Predictions of a model fitted to DFT for known or invented materials:

- Sr$_{4}$HoRuO$_{8}$ in R3m, (O_Ho + Ho_O) defect complex, charge: 0: ML-r2SCAN meta-GGA energy to exchange two nearby atoms 7.94 eV
- InHfF6 in I-4m2, F and Hf on each other's sites, charge: 0: ML-r2SCAN meta-GGA energy to exchange two nearby atoms 5.82 eV
- Lu2Ga4Se6S3 in P4/mmm, S and Se on each other's sites, charge: 0: ML-r²SCAN+rVV10 energy to exchange two nearby atoms -0.05 eV
- NiP$_{2}$O$_{6}$ in C2/c, (P_Ni + Ni_P) defect complex, charge: 0: ML-r2SCAN meta-GGA energy to exchange two nearby atoms 5.28 eV
- CoInP in P4/nmm, (Co_In + In_Co) defect complex, charge: 0: ML-r2SCAN meta-GGA energy to exchange two nearby atoms 3.22 eV
- CrMo in Fd-3m, (Mo_Cr + Cr_Mo) defect complex, charge: 0: ML-r2SCAN meta-GGA energy to exchange two nearby atoms 0.23 eV
- Fe$_{2}$WO$_{6}$ in P4$_{2}$/mnm, (Fe_W + W_Fe) defect complex, charge: 0: ML-r²SCAN+U energy to exchange two nearby atoms 1.11 eV
- Mo$_{10}$H$_{14}$Cl$_{4}$CoP$_{4}$ in C2/c, (Cl_P + P_Cl) defect complex, charge: 0: ML-r²SCAN+rVV10 energy to exchange two nearby atoms 1.63 eV